Estimated by a model fitted to DFT

According to ML-estimated r2SCAN+rVV10, cubic PbSe(100) covered by orthorhombic SrSn(001) (remark: this method failed a lab check: work of separation) has an ideal work of separation of 0.81 J/m2.
At the ML-estimated r2SCAN+rVV10 level, P4/mmm Sr2Nb5O9(001) on P4/nmm AgLaOS(102) (remark: this method failed a lab check: work of separation) shows an ideal work of separation of 1.32 J/m2.
At the ML-estimated r2SCAN+rVV10 level, Ce(001) on CaTiO3(100) (orthorhombic perovskite structure) (remark: this method failed a lab check: a work of adhesion's change between two substrates) shows an ideal work of separation of 2.03 J/m2.
According to ML-estimated r2SCAN+rVV10, monoclinic As₂Se₃(010) covered by cubic Nb₃Sn(110) (remark: this method failed a lab check: work of separation) has an ideal work of separation of 3.31 J/m2.